Surrogate-model predictions

Within ML-HSE, a defect pair of Zr-site W and a vanadium interstitial defect in monoclinic ZrO2 in No. 14 is found to have a pairing energy ((W(Zr)-vanadium(i)) (q = +3) formed from W(Zr) (q = +1) + vanadium(i) (q = +2), energy cost of separating the pair) of 0.02 eV.